1. Pm-3m MgAg(110) on Fm-3m CdF2(111): ML-r²SCAN+rVV10 (remark: this method failed a lab check) work of separation 1.35 J/m²
2. Pb₂O₃(100) [P2₁/c]/HfS₂(0001) [P3̄m1] junction: ML-r²SCAN+rVV10 (remark: this method failed a lab check) work of separation 0.29 J/m²